1. Ba2MnMoO6 [P21/c], (10-1) surface, from the bulk band edges: ML-HSE06 ionization potential (IP) 5.4 eV
2. Ba1 Li2 Mn3 O8(0001) slab [R-3m], from the bulk band edges: ML-HSE06 ionization potential (IP) 4.3 eV
3. Si8C7ONH(11-20) slab [P3m1], from the bulk band edges: ML-r2SCAN ionization potential (IP) 5.7 eV
4. PuCl2 [Pnnm], (010) surface, from the bulk band edges: ML-r²SCAN+U ionization potential (IP) 4.1 eV
5. As1 O5 V1(0 0 1) slab [P212121], from the bulk band edges: ML-HSE06 ionization potential (IP) 10.2 eV
6. Ir1 S3 Sc1(11-23) slab [R-3m], from the bulk band edges: ML-r²SCAN+rVV10 ionization potential (IP) 5.5 eV
7. Ca7 O32 Re1 Sn16(3 1 -1) slab [Cm], from the bulk band edges: ML-r2SCAN ionization potential (IP) 4.0 eV
8. La3 Lu1 O13 Si3 Sr1(2 0 -1) slab [P21], from the bulk band edges: ML-HSE06 ionization potential (IP) 6.9 eV
9. Rb3K2PuO6 [C2/m], (20-1) surface, from the bulk band edges: ML-HSE06 ionization potential (IP) 3.8 eV
10. N3 Sc1 W1(1 0 -1) slab [P21/m], from the bulk band edges: ML-r2SCAN ionization potential (IP) 5.6 eV
11. As2 Na3 S8 Y1(0 0 1) slab [C2/c], from the bulk band edges: ML-r²SCAN+rVV10 ionization potential (IP) 5.7 eV
12. O2 Te1(1 0 0) slab [P42/mbc], from the bulk band edges: ML-r²SCAN+rVV10 ionization potential (IP) 6.8 eV
13. Ca1 O6 Ta2(1 0 0) slab [Pnma], from the bulk band edges: ML-HSE06 ionization potential (IP) 8.4 eV
14. Se4 Sn1 Sr2(1 0 2) slab [P21/c], from the bulk band edges: ML-HSE06 ionization potential (IP) 5.5 eV
15. Na3 O4 P1(0 2 1) slab [P1], from the bulk band edges: ML-HSE06 ionization potential (IP) 6.0 eV
16. Nb1 O6 Sc1 Sr2(1 0 0) slab [Fm-3m], from the bulk band edges: ML-r2SCAN ionization potential (IP) 5.1 eV
17. Mg1 S7 Sc1 Y3(10-10) slab [P63], from the bulk band edges: ML-HSE06 ionization potential (IP) 6.0 eV
18. Mn2 S24 Zn4 Zr9(11-26) slab [R3], from the bulk band edges: ML-r²SCAN+rVV10 ionization potential (IP) 6.0 eV
19. Ga2 Te4 Zn1(3 1 2) slab [I-4], from the bulk band edges: ML-r2SCAN ionization potential (IP) 5.5 eV
20. Ba2 Ga1 Se4(1 1 2) slab [P-1], from the bulk band edges: ML-r²SCAN+rVV10 ionization potential (IP) 5.0 eV
21. Mg3Te2S [Cc], (010) surface, from the bulk band edges: ML-HSE06 ionization potential (IP) 6.4 eV
22. C6H15NO2 [P-1], (001) surface, from the bulk band edges: ML-HSE06 ionization potential (IP) 6.2 eV
23. trigonal ZrMo2O8(10-11) slab [P-31c], from the bulk band edges: ML-r2SCAN ionization potential (IP) 9.3 eV
24. As1 Mg1 N1 Th1(21-31) slab [R-3m], from the bulk band edges: ML-HSE06 ionization potential (IP) 4.2 eV
25. ordered Hg0.5Zn0.5S(1 0 1) slab [Pnma], from the bulk band edges: ML-HSE06 ionization potential (IP) 6.3 eV
26. Nb2 O6 Sr1(3 1 0) slab [C2221], from the bulk band edges: ML-r2SCAN ionization potential (IP) 7.0 eV
27. KAgGaF6 [C2], (221) surface, from the bulk band edges: ML-r2SCAN ionization potential (IP) 7.5 eV
28. AgAlO2 [R-3m], (01-15) surface, from the bulk band edges: ML-r²SCAN+U ionization potential (IP) 4.9 eV
29. Hf1 Mg1 N2(1 1 6) slab [I41/amd], from the bulk band edges: ML-r2SCAN ionization potential (IP) 4.4 eV
30. In2 O4 Sn1(0 0 1) slab [P4212], from the bulk band edges: ML-r2SCAN ionization potential (IP) 5.0 eV
31. N2 Ti1 Zn1(0001) slab [P3m1], from the bulk band edges: ML-r2SCAN ionization potential (IP) 4.4 eV
32. NiMnV2O7 [C2], (10-1) surface, from the bulk band edges: ML-r2SCAN ionization potential (IP) 6.5 eV